{"formula": "trigonal strontium calcium antimonide (Sr2CaSb2)", "sg": "P-3m1", "xc": "ML-r2SCAN and r2SCAN+rVV10", "static k value": 17.4}